Formula, Theory, Remark, Density [g/cm³]
"yttrium tungsten niobium silicon oxide glass (W/(Y+W+Nb+Si) = 0.18, Nb/(Y+W+Nb+Si) = 0.12, Si/(Y+W+Nb+Si) = 0.11)", ML-r2SCAN+rVV10, a learned potential made the glass, 5.34
yttrium zirconium oxide glass (Zr/(Y+Zr) = 0.37), ML-r2SCAN+rVV10, a learned potential made the glass, 5.27
"tantalum zirconium aluminum oxide glass (Zr/(Ta+Zr+Al) = 0.28, Al/(Ta+Zr+Al) = 0.12)", ML-r2SCAN+rVV10, a learned potential made the glass, 6.75
"yttrium boron titanium tungsten oxide glass (B/(Y+B+Ti+W) = 0.2, Ti/(Y+B+Ti+W) = 0.08, W/(Y+B+Ti+W) = 0.06)", ML-r2SCAN+rVV10, a learned potential made the glass, 4.93
"tin zinc tungsten indium oxide glass (Zn/(Sn+Zn+W+In) = 0.35, W/(Sn+Zn+W+In) = 0.15, In/(Sn+Zn+W+In) = 0.11)", ML-r2SCAN+rVV10, a learned potential made the glass, 6.50
"non-crystalline Co–Fe–Al–B (58 at.% Co, 24 at.% Fe, 11 at.% Al and 7 at.% B)", ML-r2SCAN meta-GGA, a learned potential made the glass, 7.67
amorphous Ca46B27Ti15Co12, ML-r2SCAN meta-GGA, a learned potential made the glass, 2.49
"Mo–Co–Si–P glass (46 at.% Mo, 6 at.% Co, 9 at.% Si and 39 at.% P)", ML-r2SCAN meta-GGA, a learned potential made the glass, 7.15
"AlSiON glass (21.7 at.% Al, 20.1 at.% Si, 29.1 at.% O and 29.1 at.% N)", ML-r2SCAN+rVV10, a learned potential made the glass, 2.98
"non-crystalline Ni–W–Fe (82 at.% Ni, 13 at.% W and 5 at.% Fe)", ML-r2SCAN meta-GGA, a learned potential made the glass, 10.96
amorphous Al56Si26Ba12Sc6 oxide, ML-r2SCAN+rVV10, a learned potential made the glass, 3.24
"aluminum phosphorus silicon strontium oxide glass (P/(Al+P+Si+Sr) = 0.25, Si/(Al+P+Si+Sr) = 0.22, Sr/(Al+P+Si+Sr) = 0.07)", ML-r2SCAN+rVV10, a learned potential made the glass, 2.70
"silicon scandium aluminum oxide glass (Sc/(Si+Sc+Al) = 0.23, Al/(Si+Sc+Al) = 0.12)", ML-r2SCAN+rVV10, a learned potential made the glass, 2.64
indium tantalum oxide glass (Ta/(In+Ta) = 0.49), ML-r2SCAN+rVV10, a learned potential made the glass, 7.55
amorphous In73Te27, ML-r2SCAN+rVV10, a learned potential made the glass, 6.20
amorphous Si39In29Sb18Te14 oxide, ML-r2SCAN+rVV10, a learned potential made the glass, 4.68
amorphous Mo94Sc6 oxide, ML-r2SCAN+rVV10, a learned potential made the glass, 4.56
amorphous Sb18Ge6Se63Te13, ML-r2SCAN+rVV10, a learned potential made the glass, 4.94
"silicon zinc aluminum titanium oxide glass (Zn/(Si+Zn+Al+Ti) = 0.14, Al/(Si+Zn+Al+Ti) = 0.14, Ti/(Si+Zn+Al+Ti) = 0.1)", ML-r2SCAN+rVV10, a learned potential made the glass, 2.72
amorphous Ti72Co28, ML-r2SCAN meta-GGA, a learned potential made the glass, 5.65
"In–Ge–Te glass (17 at.% In, 47 at.% Ge and 36 at.% Te)", ML-r2SCAN+rVV10, a learned potential made the glass, 5.68
"Sn–Ga–Te glass (9 at.% Sn, 5 at.% Ga and 86 at.% Te)", ML-r2SCAN+rVV10, a learned potential made the glass, 5.80
"gallium titanium silicon oxide glass (Ga/(Ga+Ti+Si) = 0.4, Si/(Ga+Ti+Si) = 0.19)", ML-r2SCAN+rVV10, a learned potential made the glass, 3.93
"titanium silicon yttrium oxide glass (Si/(Ti+Si+Y) = 0.34, Y/(Ti+Si+Y) = 0.12)", ML-r2SCAN+rVV10, a learned potential made the glass, 3.48